Estimated by a model fitted to DFT

Calculations on Si on C's site next to interstitial K in 4H-SiC with estimated HSE06 yield a binding energy when E_F lies at the valence band's top of -0.03 eV.